# ML estimates for materials that may not exist (not first-principles results)

an ML model of a dielectric-dependent hybrid+SOC gives the SrHf$_{0.75}$Ti$_{0.25}$O$_3$/Ba$_{0.5}$Ca$_{0.5}$Sn$_{0.75}$Ti$_{0.25}$O$_3$ interface, strained to SrTiO$_3$ (001) (remark: this method failed a lab check) a band offset CBM(second layer) − CBM(first layer) of 0.0 eV.
an ML model of a dielectric-dependent hybrid+SOC predicts that the Ba$_{0.5}$Ca$_{0.5}$Zr$_{0.75}$Sn$_{0.25}$O$_3$/Ba$_{0.5}$Pb$_{0.5}$Hf$_{0.75}$Ti$_{0.25}$O$_3$ interface, strained to CaTiO$_3$ (001) (remark: this method failed a lab check) has a band offset CBM(second layer) − CBM(first layer) of -1.4 eV.
an ML model of a dielectric-dependent hybrid+SOC gives the Ba$_{0.5}$Pb$_{0.5}$ZrO$_3$/Ba$_{0.5}$Sr$_{0.5}$HfO$_3$ interface, strained to SrHf$_{0.75}$Ti$_{0.25}$O$_3$ (001) (remark: this method failed a lab check) a band offset CBM(second layer) − CBM(first layer) of 1.0 eV.
an ML model of a dielectric-dependent hybrid+SOC gives the β-Al$_{1.25}$In$_{0.5}$Ga$_{0.25}$O$_3$/β-Al$_{0.25}$In$_{0.25}$Ga$_{1.5}$O$_3$ interface, strained to β-Ga$_2$O$_3$ (010) (remark: this method failed a lab check) a band offset CBM(second layer) − CBM(first layer) of -0.4 eV.